## K2AsS5 (P-1, triclinic)
ML-r2SCAN+rVV10 results
CBM effective mass: 1.29 mₑ

## single-layer ZrSe2 contacted by As(0001)
ML-r2SCAN+rVV10 results
unrelaxed interfacial cleavage energy: 0.30 J/m^2

## a-Al2O3 with a Ta3Bi overlayer
ML-r²SCAN results
remark: a learned potential made the glass
work of separation with slabs frozen at the interface geometry: 0.48 J/m^2

## MgCo2O4 (Fd-3m), (111) surface
ML-r2SCAN+U results
valence band maximum below the vacuum level: 3.77 eV

## glassy In53Al10Se37
ML-r²SCAN results
remark: a learned potential made the glass
static dielectric constant ε0: 24.4

## CdS(10-10) contacted by YSe
ML-r²SCAN results
specific interfacial energy: -1.37 J/m^2

## (11-3)-oriented KCoPO4·H2O surface (Pc, monoclinic), from the bulk band edges
ML-HSE results
valence band maximum below the vacuum level: 6.30 eV

## (101)-oriented Pb2GeS4 surface (P2_1, monoclinic)
ML-r2SCAN+rVV10 results
surface energy: 0.34 J/m^2